ML estimates (not first-principles results).

formula & space group & system & functional & remark & result \\
\hline
K$_{2}$Hf(OH)$_{6}$ & R$\bar{3}$, #148 & - & ML-r²SCAN+U & - & electron band mass 0.49 m₀ \\
GaSn$_{2}$Sb(101) surface & I$\bar{4}$2d, #122 & - & ML-r²SCAN+rVV10 & - & WF 4.42 eV \\
ScAuAl$_{2}$(010) surface & Cmcm, #63 & - & ML-r²SCAN+rVV10 & - & WF 3.79 eV \\
Cs$_{3}$Cr$_{2}$Br$_{5}$ & C2/m, #12 & - & ML-r²SCAN+rVV10 & - & B$_{0}$ 17.5 GPa \\
Na$_{2}$TiSb(20$\bar{2}$1) surface & P6$_{3}$/mmc, #194 & - & an ML model of the study of adsorption in HSE06+D4 (starting from r²SCAN's structures) & - & HSE06-D4 adsorption energy of OH -2.04 eV \\
β-Ga$_{2}$O$_{3}$ (001) with a Ti$_{3}$Sb overlayer & - & - & ML-r²SCAN with HSE06 band edges & this method failed a lab check & E$_{c}$ − E$_{F}$ at the interface -0.15 eV \\
Ni$_{3}$Ge$_{4}$(20$\bar{1}$) surface & C2/m, #12 & - & ML-r2SCAN & - & WF 4.61 eV \\
amorphous TaSiHfON (12.8 at.% Ta, 12.5 at.% Si, 7.5 at.% Hf, 57.8 at.% O and 9.4 at.% N) & - & - & ML-r²SCAN+rVV10 & a learned potential made the glass & Young's modulus 101 GPa \\
Cl3In2P4 & P21/c & Sb on P's site & ML-HSE06 & further charges may be stable & (1+/0) charge transition level above the VBM 0.16 eV \\
ZrGeN$_{2}$(0001) surface & R$\bar{3}$m, #166 & - & ML-r2SCAN & - & surface energy 0.23 J m⁻² \\
BaHgSe$_{2}$(010) surface & Pmn2$_{1}$, #31 & - & ML-r²SCAN+rVV10 & - & surface energy 0.43 J m⁻² \\
orthorhombic Mo$_{2}$C (010)/TmInO$_{3}$ (001) (Pnma) junction & - & - & ML-r²SCAN+rVV10 & this method failed a lab check & interfacial work of separation 3.00 J m⁻² \\
YAlN$_{2}$ & Pca2$_{1}$, #29 & - & ML-r2SCAN & - & ε$_{∞}$ (r2SCAN) 5.58 \\
Cu$_{2}$PdGa & F$\bar{4}$3m, #216 & - & ML-r2SCAN & - & room-temperature resistivity 6.7 uOhm cm \\
MgAuF$_{5}$ & P2, #3 & neutral F vacancy, F-rich & ML-r2SCAN & - & E$_{f}$ 2.86 eV \\
amorphous La-S-Se (31 at.% S and 22 at.% Se, balance La) & - & - & ML-r²SCAN with HSE06's shift & a learned potential made the glass; this method failed a lab check & predicted Tauc gap 2.79 eV \\
ordered Ga$_{0.75}$Al$_{0.25}$N(010) surface & Pm, #6 & - & ML-r²SCAN+rVV10 & - & surface energy 2.29 J m⁻² \\
amorphous SiLaON (34.3 at.% Si, 2.6 at.% La, 44.2 at.% O and 18.9 at.% N) & - & - & ML-r2SCAN & a learned potential made the glass & dielectric constant κ (static) 6.52 \\
amorphous Ba62Hf38 oxide & - & - & ML-r2SCAN & a learned potential made the glass & dielectric constant κ (static) 15.6 \\
BaSrSn6 & P-6m2 & (10-10) surface & ML-r²SCAN+rVV10 & - & surface energy 0.51 J m⁻² \\
Fm-3m PbS(111) on P63/mmc K3As(0001) & - & - & ML-r²SCAN+rVV10 & this method failed a lab check & interfacial work of separation 0.94 J m⁻² \\
Mg$_{2}$CoSb$_{2}$O$_{8}$ & C2/c, #15 & - & ML-HSE06 & - & optical dielectric constant 3.57 \\
Ba7Ag16Rh & Amm2 & - & ML-r2SCAN & - & predicted bandgap 0.00 eV \\
AlAs$_{1-x}$Sb$_{x}$ (x = 0.5)/AlAs$_{0.8125}$P$_{0.125}$Sb$_{0.0625}$ heterojunction on a (001) InP substrate & - & - & ML-HSE06 + spin-orbit coupling & this method failed a lab check & valence band offset ΔE$_{v}$ (positive if lower in the second layer) 0.30 eV \\
Ba2BiAlSe5 & Cmc21 & (010) surface & ML-r2SCAN & - & valence band maximum below the vacuum level 5.44 eV \\
Pbcn Rh2S3(100) on I4mm Pb2ZrTiO6(110) [perovskite (100)] & - & - & ML-r²SCAN+rVV10 with HSE06 band edges & - & valence band offset ΔE$_{v}$ (positive if lower in the substrate) 1.00 eV \\
MgZn$_{2}$Cu$_{2}$Ag$_{3}$Au$_{5}$ & C2/m, #12 & - & ML-r2SCAN & - & B$_{0}$ 125 GPa \\
Ca2GeSe2S2 & Cmc21 & (021) surface & ML-r2SCAN & - & surface energy 0.40 J m⁻² \\
amorphous Mn-Ge-S-Ga (20 at.% Ge, 14 at.% S and 5 at.% Ga, balance Mn) & - & - & an ML model of a learned potential & - & mass per unit volume 4.23 g/cm^3 \\
SrCa3Cu2Au6O16 & I41/a & - & ML-r2SCAN & without LO-TO splitting & highest-frequency Γ mode without LO–TO splitting 667 cm^-1 \\
Ru host with C solute at T = 650 K & - & - & ML-r2SCAN & - & segregation free energy at grain boundaries (ΔF$_{seg}$) -1.07 eV \\
Cr$_{2}$Ni(10$\bar{1}$0) surface & P$\bar{6}$2m, #189 & - & ML-r2SCAN & - & WF 4.33 eV \\